In what follows, the ML-estimated fundamental gap of Cu₂GeS₄Tl₂ is taken as 2.18 eV.
In what follows, the ML-estimated zero-frequency dielectric constant of CuO₁₃Pm₄Sr₂Zr₂ is taken as 27.